Estimates, from a fitted model

Table. ML-estimated room-temperature thermal conductivity [W/mK].
Cu3NbS2.17Se1.83 is 2.89
RbAg2I3 is 0.164
PtDyAs2 is 8.3
CsBr0.92Cl0.08 is 0.73
InBi0.2Sb0.8 is 2.57
AlTb2N3 is 3.31
Mo6HoTe8 (R-3, rhombohedral) is 1.41
MnAsS3 is 2.80
Ba0.69Sr0.31SnO3 is 3.79
Ga0.7Al0.3P5O14 is 2.73
Bi2Cl3I6Rb3 is 0.236
Hg3Sb2Se6 is 0.491
BiAsSe3 is 0.62
GeO (Pnma) is 5.1
GaAl2Li7F16 is 3.07
TlVS2 is 1.30
Cs3I2Br9 is 0.358
BeP2Si is 65
AlTiGe is 20.8
Ga5Ti6 is 10.8
SrPIrO5 is 3.23
KSbO2 is 2.01
OsC2 is 73
Ho3PO0.4Cr0.6N4 is 2.93